Machine-learning estimates, not calculations

compound & method & remark & result \\
\hline
ZrN(110) covered by Ca(001) & ML-r²SCAN+rVV10 & this method has passed no lab check, and failed one on pairs that react & work of separation (WoS) 2.4 J/m² \\
YPt$_{3}$(100) covered by ScPt$_{3}$(110) & ML-r²SCAN+rVV10 & - & work of interfacial separation 4.2 J/m² \\
BaHCl(001) covered by Ti$_{2}$C(100) & ML-r²SCAN+rVV10 & this method failed a lab check: work of separation & work of interfacial separation 0.6 J/m² \\
P6/mmm LaGa2(10-11) on P-6m2 WC(10-10) & ML-r²SCAN+rVV10 & - & work of interfacial separation 2.8 J/m² \\